Typical value at room temperature, ML-estimated lattice constant a of Al$_{8}$Ca$_{4}$Ge$_{15}$ (Pm$\bar{3}$n, No. 223): 7.81 Å